Estimates, from a fitted model

- LiCoVHO5: ML-estimated index of refraction ~ 2.05